ZrMn₅Al₇ (No. 8); ML-r²SCAN, quasi-harmonic to first order; direction-averaged linear expansion coefficient αL(300 K) computed with the r2SCAN functional 13.1 10⁻⁶/K
Ge8Te7Se (R3m), Sb on Ge's site; ML-r²SCAN+rVV10 with HSE06 band edges (remark: further charges may be stable); ε(+/0) − Ev 0.55 eV